# Machine-learning estimates (not first-principles results)

| Compound | Space group | Functional | E_g (r2SCAN+SOC) [eV] |
|---|---|---|---|
| As | Pbam | ML-r2SCAN+SOC | 0.6 |